Estimates, from a fitted model

The ML-estimated band gap of Te4HCu6I5 has a value of 1.79 eV.

The ML-estimated band gap of Zn0.9Co0.1S has a value of 3.05 eV.

The ML-estimated band gap of NaSc0.92In0.08Si2S6 has a value of 2.89 eV.

The ML-estimated band gap of CuAs2 has a value of 1.11 eV.